Machine-learning estimates, not calculations

Calculations on Pca2_1 CoAsS (010) grown on I-4 ZnGa2Se4 (100) with ML-r2SCAN+rVV10 yield a W_sep of 0.51 J/m^2. Calculations on P63/mmc Sr(10-11) on Fm-3m Al(110) with ML-r2SCAN+rVV10 yield a W_sep of 1.68 J/m^2. With ML-r2SCAN+rVV10, we obtain for P-3m1 CaMg2As2(10-11) on Cmcm KCuO2(010) a W_sep of 0.72 J/m^2. Calculations on Pm-3m LaMg(111) on Pnma SrCaGe(001) with ML-r2SCAN+rVV10 (remark: this method failed a lab check: work of separation) yield a W_sep of 1.16 J/m^2. Calculations on Cmcm NbB (111) grown on Fm-3m YSb (100) with ML-r2SCAN+rVV10 yield a W_sep of 2.14 J/m^2. With ML-r2SCAN+rVV10, we obtain for Fm-3m VN (100) grown on I4/mmm MoSi2 (001) a W_sep of 1.89 J/m^2. Calculations on I4_1/amd WB (001) grown on I4/mmm In (110) with ML-r2SCAN+rVV10 yield a W_sep of 1.87 J/m^2. Calculations on Cmcm CrB (010) grown on Pm-3m PrCd (110) with ML-r2SCAN+rVV10 yield a W_sep of 3.2 J/m^2. With ML-r2SCAN+rVV10, we obtain for Immm V3B4 (110) grown on Fm-3m YSb (100) a W_sep of 2.27 J/m^2. Calculations on I4/mmm TiGa3(112) on P-3m1 BaMg2P2(0001) with ML-r2SCAN+rVV10 (remark: this method failed a lab check: work of separation) yield a W_sep of 1.19 J/m^2. With ML-r2SCAN+rVV10, we obtain for Pm-3m ScPt3 (110) grown on Fd-3m Ge (110) (remark: this method failed a lab check: work of separation) a W_sep of 3.44 J/m^2. Calculations on P6_422 TaSi2 (10-10) grown on P4_2/m PdS (101) with ML-r2SCAN+rVV10 (remark: this method failed a lab check: work of separation) yield a W_sep of 2.83 J/m^2. Calculations on Pnma Ni2Ge (001) grown on R-3m Ti5Al2C3 (0001) with ML-r2SCAN+rVV10 yield a W_sep of 4.78 J/m^2. Calculations on Fd-3m ZnGa2O4 (111) grown on Pnna BiNbO4 (010) with ML-r2SCAN+rVV10 yield a W_sep of 2.47 J/m^2. With ML-r2SCAN+rVV10, we obtain for R-3m Bi4Se3 (0001) grown on P-3m1 BaMg2P2 (0001) (remark: this method failed a lab check: work of separation) a W_sep of 0.68 J/m^2. Calculations on Fm-3m Pd (100) grown on Pnma PtSi (101) with ML-r2SCAN+rVV10 yield a W_sep of 3.65 J/m^2. Calculations on Im-3m W (100) grown on Pm-3m ScPd3 (100) with ML-r2SCAN+rVV10 yield a W_sep of 4.39 J/m^2. With ML-r2SCAN+rVV10, we obtain for Pna21 ZnSiN2(010) on R-3c AlF3(01-12) a W_sep of 1.56 J/m^2. With ML-r2SCAN+rVV10, we obtain for a Li (110) coating on LaGaO3 (010) (remark: this method failed a lab check: a work of adhesion's change between two substrates) a W_sep of 3.24 J/m^2. With ML-r2SCAN+rVV10, we obtain for P6/mmm TiB2(10-11) on P4mm PbTiO3(100) (remark: this method failed a lab check: work of separation) a W_sep of 2.09 J/m^2. Calculations on P-42m AgIn5Se8 (001) grown on P-4m2 AlInAs2 (001) [zincblende (100)] with ML-r2SCAN+rVV10 yield a W_sep of 0.86 J/m^2. With ML-r2SCAN+rVV10, we obtain for P-6m2 MoC (10-10) grown on Pnma ThS2 (100) (remark: this method failed a lab check: work of separation) a W_sep of 1.15 J/m^2. With ML-r2SCAN+rVV10, we obtain for P4_2/mnm FeGa3 (001) grown on F-43m CdSe (100) a W_sep of 1.79 J/m^2. Calculations on I4/m Ti5Te4 (110) grown on R-3m Bi4Se3 (0001) with ML-r2SCAN+rVV10 yield a W_sep of 0.45 J/m^2. Calculations on P6_3/mmc Re (10-10) grown on Fm-3m CdF2 (110) with ML-r2SCAN+rVV10 (remark: this method failed a lab check: work of separation) yield a W_sep of 1.64 J/m^2. Calculations on Pm-3m PrCd(111) on P3121 GeO2(10-10) with ML-r2SCAN+rVV10 (remark: this method failed a lab check: work of separation) yield a W_sep of 3.55 J/m^2. Calculations on Cmcm NiB (010) grown on P4_2/mnm RuO2 (110) with ML-r2SCAN+rVV10 yield a W_sep of 1.71 J/m^2. With ML-r2SCAN+rVV10, we obtain for P4_2/mnm RuO2 (110) grown on P4/mbm Nb3B2 (100) a W_sep of 5.01 J/m^2. Calculations on P42/mnm SnO2(100) on Fm-3m Ba2MgWO6(110) with ML-r2SCAN+rVV10 yield a W_sep of 1.45 J/m^2. Calculations on a Re (0001) coating on Sr-terminated SrZrO3 (101) with ML-r2SCAN+rVV10 (remark: this method failed a lab check: a work of adhesion's change between two substrates) yield a W_sep of 1.05 J/m^2. Calculations on R3m GeTe (11-20) grown on Fm-3m Rb2Te (110) with ML-r2SCAN+rVV10 yield a W_sep of 0.48 J/m^2. With ML-r2SCAN+rVV10, we obtain for Fm-3m HgF2 (100) grown on Pnma Sb2Se3 (100) a W_sep of 0.93 J/m^2.